Neural-network predictions for materials that may not exist:

Task: estimate the ML-r²SCAN+rVV10 result for Pm-3m TmMg(100) on P4mm PbTiO3(100) (remark: this method failed a lab check).
Answer: work of separation 3.65 J/m²

Q: What does ML-r²SCAN+rVV10 give for a Ta5B6(010)/cubic CdS(110) stack (remark: this method failed a lab check)?
A: The work of separation is 1.86 J/m².

Task: estimate the ML-r²SCAN+rVV10 result for a Bi(01-12)/Cu2CdSnS4(001) stack (remark: this method failed a lab check).
Answer: work of separation 0.48 J/m²

Task: estimate the ML-r²SCAN+rVV10 result for a WSe2(0001)/LaFeO3(110) stack, fit 3 (remark: this method failed a lab check).
Answer: work of separation 0.36 J/m²

Q: What does ML-r²SCAN+rVV10 give for I4/mmm Tb2O2Te(103) on I41/a SrWO4(001) (remark: this method failed a lab check)?
A: The work of separation is 1.03 J/m².

Task: estimate the ML-r²SCAN+rVV10 result for a LaPb3(100)/K2PdCl6(111) stack (remark: this method failed a lab check).
Answer: work of separation 1.78 J/m²

Task: estimate the ML-r²SCAN+rVV10 result for a NiSi(001)/SnO2(100) stack (remark: this method failed a lab check).
Answer: work of separation 2.30 J/m²

Task: estimate the ML-r²SCAN+rVV10 result for a BiO2(11-1)/PbS(100) stack, fit 3 (remark: this method failed a lab check).
Answer: work of separation 0.81 J/m²

Task: estimate the ML-r²SCAN+rVV10 result for a PtCoO2(0001)/LaSn3(110) stack, fit 3 (remark: this method failed a lab check).
Answer: work of separation 4.24 J/m²

Q: What does ML-r²SCAN+rVV10 give for a W2C(010)/Pd(111) stack (remark: this method failed a lab check)?
A: The work of separation is 4.79 J/m².

Q: What does ML-r²SCAN+rVV10 give for Fdd2 Y3Ge5(010) on P63mc CdSe(11-20) (remark: this method failed a lab check)?
A: The work of separation is 0.98 J/m².

Task: estimate the ML-r²SCAN+rVV10 result for a NdB6(111)/TmTl(111) stack (remark: this method failed a lab check).
Answer: work of separation 1.80 J/m²

Task: estimate the ML-r²SCAN+rVV10 result for Cmcm Pd3S(001) on Pm-3m VTc(111) (remark: this method failed a lab check).
Answer: work of separation 4.27 J/m²

Task: estimate the ML-r²SCAN+rVV10 result for a MgCl2(0001)/tetragonal BaTiO3(100) stack (remark: this method failed a lab check).
Answer: work of separation 0.31 J/m²

Task: estimate the ML-r²SCAN+rVV10 result for Pm-3m YMg(111) on P-6m2 WC(10-11) (remark: this method failed a lab check).
Answer: work of separation 3.48 J/m²

Task: estimate the ML-r²SCAN+rVV10 result for a Ba2PdF6(100)/Cu2SnTe3(121) stack (remark: this method failed a lab check).
Answer: work of separation 0.62 J/m²